amorphous La67Ni33 by ML-DFT (r2SCAN) (remark: a learned potential made the glass) -> formation energy per atom (E_form) -0.15 eV per atom
BGa3O6 (R-3m) by ML-DFT (r2SCAN) -> E_f -2.10 eV per atom
amorphous Zn–Si–Sn–O (29.9 at.% Zn, 9.5 at.% Si, 3.9 at.% Sn and 56.7 at.% O) by ML-r2SCAN+rVV10 (remark: a learned potential made the glass) -> mass density (ρ) 4.88 g/cm^3
Rb2Ti6O6N3 (P-31m, #162), (10-10) surface by ML-DFT (r2SCAN) -> E_surf 0.97 J/m^2
ScSiBi4 (C2/m, #12) by ML-DFT (r2SCAN) -> B0 34.5 GPa
AgMg2InSe4 (I-42m), Na on Mg's site, in the growth that favours it most by ML-r2SCAN+rVV10 with HSE06 band edges (remark: further charges may be stable) -> energy of defect formation with the Fermi level at the gap centre 0.69 eV
Cu2Al2Te3S (C2), Sn on Te's site by ML-hybrid DFT (HSE06) (remark: further charges may be stable) -> acceptor ionization energy (0/-) 0.96 eV
La2MgIr4Ge3 (P-4m2), (100) surface by ML-DFT (r2SCAN) -> E_surf 1.34 J/m^2
Pr-Y-Mg-In compound PrY10MgIn12 (P-1, #2) by ML-DFT (r2SCAN) -> electrical resistivity at 300 K 51 micro-ohm cm
strontium actinium uranium oxide (Sr2AcUO6) (P21/c, #14) by ML-DFT (r2SCAN) -> hole effective mass mh* 23.7 m_0
magnesium nickel tantalum oxide (Mg2NiTa2O8) (C2/c, #15), evaluated at temperature T = 300 K by ML-r2SCAN+U -> lattice thermal conductivity κ_pure of isotopically pure material 5.7 W/m·K
Te3As4 (I-42m, #121), (0 0 1) surface by ML-DFT (r2SCAN) -> ionization potential (IP) 4.91 eV